According to ML-HSE06 + SOC, the Ge0.6875Si0.3125/Ge0.25Si0.75 heterojunction grown on Si0.75Ge0.25(001) (remark: this method failed a lab check) has a band offset VBM(Si0.3125Ge0.6875) − VBM(Si0.75Ge0.25) of 0.5 eV.